{"formula": "rhombohedral Sr2Mg4SnGe3Rh8", "sg": "R3m, No. 160", "xc": "ML-r²SCAN", "unscreened plasma frequency [eV]": 3.53}